Machine-learning estimates

Formula; Space group; Theory; Result
Y3S4; I-43d; ML-r2SCAN+rVV10; mean linear CTE at 300 K 18 10⁻⁶/K
UCoC2; Pnma; ML-r2SCAN, quasi-harmonic to first order; r²SCAN orientation-averaged coefficient of linear thermal expansion at 300 K 8 10⁻⁶/K
La3Ni2Al7; Pmm2; ML-r2SCAN, quasi-harmonic to first order; r²SCAN orientation-averaged coefficient of linear thermal expansion at 300 K 12 10⁻⁶/K
Pt2Ge; Pnma; ML-r2SCAN; mean linear CTE at 300 K 12 10⁻⁶/K
MgMn6GaGe5; P6mm; ML-r2SCAN, quasi-harmonic to first order; r²SCAN orientation-averaged coefficient of linear thermal expansion at 300 K 15 10⁻⁶/K
K2Pd2Se; I4/mmm; ML-r2SCAN+rVV10, quasi-harmonic to first order; r²SCAN orientation-averaged coefficient of linear thermal expansion at 300 K 27 10⁻⁶/K
Sr2AlVO6; I4/m; ML-r2SCAN; mean linear CTE at 300 K 11 10⁻⁶/K
ZnGeO2; P4_2/mmc; ML-r2SCAN, quasi-harmonic to first order; r²SCAN orientation-averaged coefficient of linear thermal expansion at 300 K 4 10⁻⁶/K
Np2ClF6; Immm; ML-r2SCAN, quasi-harmonic to first order; r²SCAN orientation-averaged coefficient of linear thermal expansion at 300 K 15 10⁻⁶/K
CaZrO3 (calcium zirconium trioxide); Pmm2; ML-r2SCAN, quasi-harmonic to first order; r²SCAN orientation-averaged coefficient of linear thermal expansion at 300 K 9 10⁻⁶/K
Zr3Ti9ZnTe3; I-4; ML-r2SCAN, quasi-harmonic to first order; r²SCAN orientation-averaged coefficient of linear thermal expansion at 300 K 10 10⁻⁶/K
Mg2B3; P63/mmc; ML-r2SCAN; mean linear CTE at 300 K 11 10⁻⁶/K